At the ML-r²SCAN level, monoclinic Na2WTe4O12 [C2/c, #15] shows a reflectance R (hν < E_g) of 0.115.